These calculated values have been blurred a little, so none is exact.

The approximate HSE06 with spin–orbit coupling value of the change in n-type Schottky barrier height for the aluminum dopant on germanium site 17 (surrounded by 5 Ti, 1 Ge and 3 Si) in an amorphous Ti0.50(Si,Ge)0.50 contact layer on Si0.5Ge0.5 (wide sample 3) is -0.08 eV.
For the Si0.5Ge0.5/Si(110) interface containing Cl interstitials (0.6·10¹⁴ at./cm²) (remark: the alloy is an ordered stand-in), the approximate r2SCAN energy of segregation from the silicon interior to the interface is -0.18 eV.
Entry for Pm-3m FeNi3(100) on P2/c InTaO4(010) (remark: this method failed a lab check: a barrier's change between two metals on one substrate): approximate r²SCAN+rVV10 with HSE06 band edges barrier height Φ_Bn = 1.76 eV.
The approximate r2SCAN value of the energy of segregation from the silicon interior to the interface for a substitutional Zn impurity (Ge or Si site) at the Si0.75Ge0.25-on-Si(001) interface (1.69·10¹⁴ at./cm²) (remark: the alloy is an ordered stand-in) is about -0.1 eV.
Note on Al on Zr's site next to C on O's site in HfZrO4 (Pc, an ordered alloy): metastable charge-state transition level (4+/3+) under the CBM with approximate HSE06 is about 3.42 eV.
For a ScP contact on Ge(111) (remark: this method failed its lab check), the approximate r²SCAN with HSE06 band edges barrier height Φ_Bn is 0.1 eV.
Method: approximate HSE06; property: charge-state transition level (0/2-) referenced to the VBM; structure: a H interstitial paired with a B-for-Si substitution (H_i–B_Si) in alpha-quartz silicon dioxide (#154) (remark: B_Si–H_i(-2) is lower with its parts further apart; the host may rearrange around B_Si–H_i(-2)); value: about 6.79 eV.
The barrier height Φ_Bn that approximate r²SCAN+rVV10 with HSE06 band edges assigns to PtTe(0001)/AlInAs2(112) [zincblende (110)] (remark: this method failed a lab check: a barrier's change between two metals on one substrate) is about 1.10 eV.
Modelling Te on As's site next to a vacancy of In in CuAu-I ordered InGaAs2 (P-4m2, an ordered alloy) (remark: v_In can rearrange into a lower defect) with approximate HSE06, one finds that the E_b (Te_As⁺ + V_In²⁻ ⇌ (Te_As-V_In)⁻, energy cost of separating the pair) is 1.17 eV.
The charge-state transition level (2-/3-) referenced to the VBM for Ga on Sn's site next to Zn on Sn's site in rutile SnO2 (P42/mnm), according to approximate r2SCAN, is about 1.64 eV.
The approximate HSE06 with spin–orbit coupling number for the hole barrier from the first layer into the second layer of the junction between Ga0.5Al0.5Sb and InSb0.375P0.625, coherently strained to (001)-oriented InAs is about 0.2 eV.
With approximate r2SCAN, the charge-state transition level (2-/3-) referenced to the VBM for Be on Al's site next to a vacancy of Al in zinc-blende AlAs (F-43m) (remark: Be_Al–v_Al can rearrange into a lower defect) is 0.8 eV.
System: the H interstitial at the interface between Ge and the Si(111) substrate (1.95·10¹⁴ at./cm²); functional: approximate r2SCAN; energy of segregation from the germanium interior to the interface: 0.0 eV.
Method: approximate r2SCAN; property: upper-bound estimate of the (2 0 -1) in-plane migration energy barrier; structure: diffusion of interstitial W in β-gallia (net charge +6) (remark: r2SCAN's barrier changed by +0.30 eV from the smaller supercell to the larger, so it may not be converged in the cell's size; The r2SCAN search in 90 sites also met a path whose top is at only about 1.7 eV); value: 3.41 eV.
In this work, the energy to transfer the dopant from the In0.5Al0.5As interior to the interface for interstitial Cu at the In0.5Al0.5As/InP(001) interface (1.43·10¹⁴ at./cm²) at the approximate HSE06 level is about 0.08 eV.
With the approximate HSE06 functional, the E_b (Ca_Hf⁰ + Ta_Hf⁺ ⇌ (Ca_Hf-Ta_Hf)⁺, energy cost of separating the pair) for a Ta-for-Hf substitution paired with a Ca-for-Hf substitution (Ta_Hf–Ca_Hf) in m-hafnium dioxide (remark: the host may rearrange around Ca_Hf–Ta_Hf(+1); the host may rearrange around Ca_Hf(0)) works out to about -0.05 eV.
[approximate HSE06] The migration energy along [0 0 1] for diffusion of interstitial W in ordered ferroelectric hafnium zirconate (net charge +6) (remark: r2SCAN's barrier changed by -1.08 eV from the smaller supercell to the larger, so it may not be converged in the cell's size; In r2SCAN a form with the displaced host atom further from the guest, or the host further rearranged, lies up to 0.8 eV below the lowest compact form; The r2SCAN search in 96 sites also met a path whose top is at only about 2.0 eV) is about 2.82 eV.
